## La$_{3}$AuGeSe$_{7}$ in P6$_{3}$, no. 173
ML-r2SCAN+rVV10 and r2SCAN results
hole polaron binding: 32 meV

## intermetallic Ca$_{8}$Al in I4/mmm, no. 139
ML-r²SCAN results
resistivity times mean free path: 26.5 ×10⁻¹⁶ Ω m²